ML estimates for known or invented materials:

crystalline Nb3NiN4 on amorphous Al2O3 / ML-r2SCAN meta-GGA (remark: a learned potential made the glass; this method failed a lab check) / effective work function of the metal on the dielectric: 3.85 eV
largely disordered Zr3Mo on amorphous HfSiO4 with 4.5 O/nm² between them / ML-r2SCAN meta-GGA (remark: a learned potential made the glass; this method failed a lab check) / effective work function of the metal on the dielectric: 3.89 eV
IrY on amorphous HfO2 with 2 O/nm² between them / ML-r2SCAN meta-GGA (remark: a learned potential made the glass; this method failed a lab check) / effective work function of the metal on the dielectric: 3.59 eV
Tl3Ba on amorphous HfO2 / ML-r2SCAN meta-GGA (remark: a learned potential made the glass; this method failed a lab check) / effective work function of the metal on the dielectric: 3.36 eV
a-Al$_{2}$O$_{3}$ with a crystalline Ta$_{3}$TiN$_{4}$ metal gate, interfacial oxygen 4.5 nm⁻² / ML-r2SCAN meta-GGA (remark: a learned potential made the glass; this method failed a lab check) / effective work function of the metal on the dielectric: 4.91 eV
a-HfO$_{2}$ with a MgRu metal gate, interfacial oxygen 7 nm⁻² / ML-r2SCAN meta-GGA (remark: a learned potential made the glass; this method failed a lab check) / effective work function of the metal on the dielectric: 3.73 eV
a-SiO$_{2}$ with a SbZr metal gate / ML-r2SCAN meta-GGA (remark: a learned potential made the glass; this method failed a lab check) / effective work function of the metal on the dielectric: 4.21 eV
a-HfO$_{2}$ with a crystalline NiPt metal gate / ML-r2SCAN meta-GGA (remark: a learned potential made the glass; this method failed a lab check) / effective work function of the metal on the dielectric: 5.05 eV
a-SiO$_{2}$ with a Si$_{3}$Hf metal gate / ML-r2SCAN meta-GGA (remark: a learned potential made the glass; this method failed a lab check) / effective work function of the metal on the dielectric: 4.20 eV
a-Al$_{2}$O$_{3}$ with a crystalline HfW metal gate / ML-r2SCAN meta-GGA (remark: a learned potential made the glass; this method failed a lab check) / effective work function of the metal on the dielectric: 3.83 eV
crystalline YN on amorphous Al2O3 / ML-r2SCAN meta-GGA (remark: a learned potential made the glass; this method failed a lab check) / effective work function of the metal on the dielectric: 3.69 eV
Mo3Ta on amorphous HfO2 / ML-r2SCAN meta-GGA (remark: a learned potential made the glass; this method failed a lab check) / effective work function of the metal on the dielectric: 3.82 eV
a-ZrO$_{2}$ with an Ag$_{3}$Ru metal gate, interfacial oxygen 4.5 nm⁻² / ML-r2SCAN meta-GGA (remark: a learned potential made the glass; this method failed a lab check) / effective work function of the metal on the dielectric: 5.29 eV
a-HfSiO$_{4}$ with a largely disordered Ni$_{3}$Ag metal gate, interfacial oxygen 7 nm⁻² / ML-r2SCAN meta-GGA (remark: a learned potential made the glass; this method failed a lab check) / effective work function of the metal on the dielectric: 5.84 eV
a-HfO$_{2}$ with a crystalline TaZrN$_{2}$ metal gate / ML-r2SCAN meta-GGA (remark: a learned potential made the glass; this method failed a lab check) / effective work function of the metal on the dielectric: 4.29 eV
crystalline Nb3Pb on amorphous Al2O3 with 4.5 O/nm² between them / ML-r2SCAN meta-GGA (remark: a learned potential made the glass; this method failed a lab check) / effective work function of the metal on the dielectric: 4.18 eV